| Formula | Symmetry | System | Method | Remark | Result |
|---|---|---|---|---|---|
| 1L-MoTe2–amorphous Ta0.7Hf0.3O2.35 interface | - | - | ML-r2SCAN with hybrid band edges | a learned potential made the glass; this method failed a lab check | conduction-band offset ΔEc (Ta0.7Hf0.3O2.35 relative to MoTe2) 0.75 eV |
| BaZrN2 | Cmce | Zr on the N site | ML-DFT-HSE06 | further charges may be stable | (−1/0) CTL above the VBM 2.01 eV |
| Na2H18C12Se2SO | P-1 | - | ML-r2SCAN+rVV10 | - | electron effective mass m* 3.7 mₑ |
| Li2InPO2N2 | Pmn21 | - | ML-r2SCAN, without spin-orbit coupling, over all directions | - | electron effective mass m* 0.44 mₑ |
| Ba2GaAl3S8(001) surface | Pm | - | ML-DFT-r2SCAN | - | E_surf 0.47 J/m² |
| Al5Si15Ir5Au | Pmma | - | ML-DFT-r2SCAN | - | formation energy from the elements -0.41 eV/atom |
| amorphous SiO2/HfO2 gate stack with 75% Cs–25% Mg oxide dipole layer | - | - | ML-DFT-r2SCAN | a learned potential made the glass; this method failed a lab check; the HfO2 is largely crystalline | Vth shift -1.871 V |
| Mg (10-10)/1L-ZrS2 contact | - | - | ML-r2SCAN+rVV10 | - | work per unit area to rigidly separate the interface 1.13 J/m² |
| (H3O)UO2(HTeO3)(TeO4) | P21/c | - | ML-r2SCAN+rVV10 | - | mh 5.6 mₑ |
| TeNb4O12 | P21 | - | ML-r2SCAN+U | - | mh 4.6 mₑ |
| amorphous silicon-boron-hydrogen (23 at.% Si, 24 at.% B and 53 at.% H) | - | - | ML-DFT-r2SCAN | a learned potential made the glass | density (d) 3.57 g/cm^3 |
| amorphous Al65Hf30Zr5 oxynitride with 25% N | - | - | ML-r2SCAN+rVV10 | a learned potential made the glass | density (d) 5.68 g/cm^3 |
| a-Hf0.65Si0.18La0.09Ta0.08O2 | - | - | ML-r2SCAN+rVV10 | a learned potential made the glass | E_form -3.53 eV/atom |
| Ga in Ti at 600 K | - | - | ML-DFT-r2SCAN | - | free energy of solute segregation to grain boundaries -0.25 eV |
| Ag (100)/1L-MoTe2 contact | - | - | ML-r2SCAN+rVV10 | - | work per unit area to rigidly separate the interface 0.79 J/m² |
| In0.375Al0.375Ga0.25As/AlAs grown on InP(001) | - | - | ML-HSE06 + spin-orbit coupling | this method failed a lab check | valence band offset ΔEv (positive if lower in AlAs) 0.23 eV |
| Cd4SiSn2GeN8 | P-4 | Sn on the Cd site | ML-r2SCAN with HSE06 band edges | further charges may be stable | (0/+1) CTL above the VBM 1.62 eV |
| NaPrO2 | R-3m | - | ML-DFT-r2SCAN | - | low-frequency dielectric constant 17.7 |
| Ho4Al2Si9Sn3 | Cmmm | - | ML-DFT-r2SCAN | - | intrinsic resistivity at 300 K 29.1 μΩ·cm |
| 1L-MoS2–amorphous SixHf1−xO2 (x = 0.9) interface | - | - | ML-r2SCAN with hybrid band edges | a learned potential made the glass; this method failed a lab check | conduction-band offset ΔEc (Si0.9Hf0.1O2 relative to MoS2) 3.13 eV |
| C12H12CuN2O7S | P-1 | - | ML-r2SCAN+rVV10 | - | mh 14.0 mₑ |
| CsRbHgBr4 | P21/m | - | ML-r2SCAN+rVV10 | - | electron effective mass m* 0.51 mₑ |
| Li6MgTe4 | P42/nmc | Mg migration by the interstitial mechanism, charge: 1, path: the easiest | ML-HSE06 on a learned potential's paths | - | migration energy barrier 0.61 eV |
| NbNi3(001) surface | I4/mmm | - | ML-DFT-r2SCAN | - | workfunction 4.63 eV |